formula, space group, system, method, remark, result
"AlxGa1−xP (x = 0.1875)–GaAs heterointerface, coherently strained to (001)-oriented In0.0625Al0.9375P", -, -, ML-HSE06 with spin–orbit coupling, this method failed a lab check, electron barrier from the first layer into the second layer 0.07 eV
HfO2, P21/c, niobium substituting for hafnium, ML-PBE0, further charges may be stable, E(+1/0) - E_VBM 3.87 eV
amorphous Hf74Sb22P4 oxide, -, -, ML-r2SCAN+rVV10, a learned potential made the glass, modulus of elasticity 126 GPa
Ti4NbN5(001), I4/m, -, ML-DFT (r2SCAN), -, vacuum work function 2.80 eV
orthorhombic ScSi (010)/fcc Pd (100), -, -, ML-r2SCAN+rVV10, this method failed a lab check, work of separation 4.26 J m⁻²
stack of two VBr monolayers, -, -, ML-r2SCAN+rVV10, this method failed a lab check, work of separation 0.250 J m⁻²
SnZn4P2, Cmmm, -, ML-DFT (r2SCAN), -, plasma frequency 3.74 eV
NaGaS2, P3m1, "Ga and Na on each other's sites, charge: 0", ML-r2SCAN+rVV10, -, energy required to interchange two atoms on nearby lattice sites 1.22 eV